{"formula": "Fe₂AlGeSi", "sg": "P4/nmm, tetragonal", "xc": "ML-r²SCAN", "plasma frequency [eV]": 3.13}
{"formula": "Mg₄Rh₂PtSn", "sg": "R3̄m, rhombohedral", "xc": "ML-r²SCAN", "plasma frequency [eV]": 5.39}
{"formula": "Sc₂C", "sg": "Pn3̄m, cubic", "xc": "ML-r²SCAN, from the Fermi surface", "mean plasma frequency [eV]": 1.88}
{"formula": "YZrCu₃", "sg": "Cmcm, orthorhombic", "xc": "ML-r²SCAN", "plasma frequency [eV]": 3.43}